Ba-Mg compound BaMg5 (P6/mmm), (30-31) slab by ML-DFT (r2SCAN) → specific surface energy 0.69 J/m²
Ba0.5Pb0.5ZrO3/lanthanum lutetium oxide interface on a (001) PbSnO3 substrate by an ML model of a dielectric-dependent hybrid+SOC (remark: this method failed a lab check) → ΔE_c (second layer relative to the first layer) 2.45 eV
lithium magnesium phosphide LiMgP (P63mc) by ML-r²SCAN, averaged at 300 K, over all directions → direction-averaged hole mass 0.69 m₀
LiMgZn2AlSe5 (P3m1) by ML-r²SCAN+D4 → shear modulus μ 20.3 GPa